Within an ML model of a dielectric-dependent hybrid + SOC, KNbO3/LaAl0.25Sc0.75O3 on NdScO3(001) (remark: this method failed a lab check) is found to have a hole barrier from KNbO₃ into LaAl₀.₂₅Sc₀.₇₅O₃ of 0.2 eV.
The (010) surface plane of Zn₃SbSe₂ (space group Imm2) was studied in ML-r2SCAN+rVV10, where its vacuum work function equals 5.0 eV.